Na₂CoU₂(N₂O₄)₆·4H₂O in P1̄
functional: ML-r2SCAN+U
hole effective mass m_p*: 14.9 m0